Machine-learning estimates, not calculations

Crystal & Functional & Remark & Work of separation W_sep [J m⁻²] \\
\hline
Fe(110)–CuAl2-type W2B(101) interface & ML-estimated r²SCAN+rVV10 & this method has passed no lab check, and failed one on pairs that react & 4.97 \\
Im-3m Nb(110) on Pm-3m SrHg(110) & ML-estimated r²SCAN+rVV10 & - & 2.01 \\
monoclinic Ta2O5(100) covered by trigonal Ag2F(10-10) & ML-estimated r²SCAN+rVV10 & this method failed a lab check: work of separation & 1.24 \\
P-421c Pd4S(110) on I4/mcm Ta2B(101) & ML-estimated r²SCAN+rVV10 & - & 5.23 \\
wolframite InNbO4(010) covered by orthorhombic Hf3AlN(021) & ML-estimated r²SCAN+rVV10 & this method failed a lab check: work of separation & 2.87 \\
rhombohedral TlSbTe2(0001) covered by fcc Al(111) & ML-estimated r²SCAN+rVV10 & this method failed a lab check: work of separation & 0.37 \\
cubic Na2S(110) covered by hexagonal Sc5Ge3(10-10) & ML-estimated r²SCAN+rVV10 & this method failed a lab check: work of separation & 1.22 \\
I4/mmm In(101) on Cmcm Zr3AlN(001) & ML-estimated r²SCAN+rVV10 & - & 2.28 \\
rhombohedral NaLuS2(10-14) covered by rock-salt HgPo(100) & ML-estimated r²SCAN+rVV10 & this method failed a lab check: work of separation & 0.51 \\
tetragonal SnF4(001) covered by monoclinic NdS2(100) & ML-estimated r²SCAN+rVV10 & - & 0.77 \\
Fdd2 Y3Ge5(001) on R-3m RbDyO2(0001) & ML-estimated r²SCAN+rVV10 & this method failed a lab check: work of separation & 0.35 \\
orthorhombic PtSi(101) covered by AlB2-type YSi2(11-20) & ML-estimated r²SCAN+rVV10 & - & 2.26 \\
hexagonal FeSn(0001) covered by CaCu5-type ThIr5(0001) & ML-estimated r²SCAN+rVV10 & - & 4.94 \\
L21 Co2FeAl(110) covered by tetragonal CoSn2(100) & ML-estimated r²SCAN+rVV10 & - & 2.3 \\
tetragonal InGaAs2(112) [zincblende (110)] covered by β-W(110) & ML-estimated r²SCAN+rVV10 & this method failed a lab check: work of separation & 2.88 \\
tetragonal Y2Ge2O7(001) covered by bcc Li(100) & ML-estimated r²SCAN+rVV10 & this method failed a lab check: work of separation & 1.23 \\
hexagonal NbSe2(0001) covered by tetragonal V8N(110) & ML-estimated r²SCAN+rVV10 & - & 2.73 \\
M'-GdTaO4(001) covered by hexagonal Pt2Ge(10-10) & ML-estimated r²SCAN+rVV10 & this method failed a lab check: work of separation & 0.92 \\
fluorite ThO2(111) covered by trigonal Zr5Te6(10-10) & ML-estimated r²SCAN+rVV10 & this method failed a lab check: work of separation & 0.83 \\
tetragonal Y2BiO2(101) covered by fcc Cu(111) & ML-estimated r²SCAN+rVV10 & - & 1.38 \\
Sn(100) on PtCoO2(11−20) (delafossite structure) & ML-estimated r²SCAN+rVV10 & this method has passed no lab check, and failed one on pairs that react & 1.96 \\
Fm-3m YSe(100) on I-4 ZnIn2Se4(100) & ML-estimated r²SCAN+rVV10 & this method failed a lab check: work of separation & 0.98 \\
trigonal Nd2O2Se(0001) covered by monoclinic V2O5(001) & ML-estimated r²SCAN+rVV10 & - & 0.89 \\
Fm-3m RbCl(100) on Fm-3m PbTe(100) & ML-estimated r²SCAN+rVV10 & - & 0.36 \\